Estimates, from a fitted model

# ML-estimated room-temperature thermal conductivity [W/(m K)]; ML-estimated temperature of fusion [K]
tetragonal Mn0.2V1.8InCu0.88Ag0.1 (I-42d): 3.98 1300
Ba2CdF6: 1.85 1400
Ag9SbTe6: 0.207 930
Ir0.996Pd0.004Sb3: 15.1 1500
Ag8SiSe6: 0.247 1100
Rb3Sc(SH)6: 1.09 710
Br2PdSTb: 1.14 1100
In4Co4Sb: 6.5 1100
CeAs2B2O8: 2.95 1200
AlTe: 7.9 1200
Al6Mg5Si7: 18.2 1000
Mn0.9Ca0.1SbO: 3.73 1200
CeGe4Pd: 13.7 1200
K3I6Bi2Cl3: 0.276 750
GaSiTe3: 1.06 890
Zr0.95Hf0.05Se0.9: 3.96 2100
lead(IV) sulfide (PbS2): 1.46 1000
MgP: 3.64 1500
barium magnesium orthosilicate (BaMgSiO4): 2.15 1900
LiCs2Br3: 0.54 780
Cs2AgLaBr6: 0.326 920
Mg0.78Zn0.22O: 10.0 2500
NdAuO3: 3.23 1700
BeSiP2: 65 2000
cubic Ce0.04Gd0.96Sb (Fm-3m): 2.56 2200
Mn2Ge0.6Sn0.4H4: 2.60 820
SiAg3P7: 1.60 1100
ZrSi5SnO14: 4.24 1700
PrNiPb: 6.6 1300
Ge2InHO6: 5.4 1400
cubic Cd0.4Mn0.6Te (F-43m): 1.82 1200
Nd3Al5O12: 8.3 2100